Surrogate-model predictions

| compound | theory | work of separation W_sep [J/m^2] |
|---|---|---|
| cubic Ir(100) on a tetragonal Ti5Te4(110) substrate | ML-predicted r2SCAN+rVV10 | 2.8 |